BeIn2Li2Mg5S10 (P1) by ML-HSE06 => estimated band gap 3.84 eV
CCl3K4N (Aem2), (3 1 1) slab by ML-r2SCAN => surface energy 0.24 J/m2
tetragonal SnO(001) with a tetragonal Cu2CdSnS4(001) overlayer by ML-r²SCAN+rVV10 with HSE06 band edges => valence offset (film less substrate) -0.53 eV
Mg3Al2GaB12 (P3m1) by ML-r2SCAN => resistivity at 300 K 9.6 μΩ cm
Al4AuLa2Sn3 (P-4m2) by ML-r2SCAN => estimated band gap 0.00 eV
melt-quenched amorphous HfBON (21.8 at.% Hf, 19.3 at.% B, 31.8 at.% O and 27.1 at.% N) by ML-r²SCAN+rVV10 (remark: a learned potential made the glass) => Young's modulus 132 GPa
Pb2RhSbO6 (P21/c) by ML-r2SCAN => electron effective mass 0.79 m_e
Bi2I2Lu2O9Te2 (P1) by ML-r²SCAN+U => estimated band gap 2.61 eV